orthorhombic Fe$_6$Ni$_5$Pd(010) surface (space group Cmmm)
functional: ML-r2SCAN meta-GGA
E$_{surf}$: 2.30 J m-2

Rb2LiRhCl6 (space group P-3m1), (0001) surface
functional: ML-r2SCAN+rVV10
E$_{surf}$: 0.18 J m-2

YMgPd4Ga2 (space group R-3m), (0001) surface
functional: ML-r2SCAN meta-GGA
E$_{surf}$: 1.24 J m-2

orthorhombic SrSc$_2$TiS$_6$(011) surface (space group P2$_1$2$_1$2$_1$)
functional: ML-r2SCAN+rVV10
E$_{surf}$: 0.70 J m-2